ML estimates for materials that may not exist (not calculations)

formula, space group, functional, interband imaginary permittivity ε″ at 1.25 eV
SrCu2Ca3, "P6/mmm, #191", ML-r2SCAN, 18.6
Mg3Cu2Zn, "P4/mmm, #123", ML-r2SCAN, 38.4
Sr2Ni4SiSb3, "P-4m2, #115", ML-r2SCAN, 16.0
Ca2La6In6Ru11, P-3m1, ML-r2SCAN, 28.4
MnAuGa, "P6_3mc, #186", ML-r2SCAN, 27.1
Sc2MgZr4, Cmmm, ML-r2SCAN, 33.8
TaNi9Zn2, P4/mmm, ML-r2SCAN, 53.7
BaPd5Ag7, "Imm2, #44", ML-r2SCAN, 23.0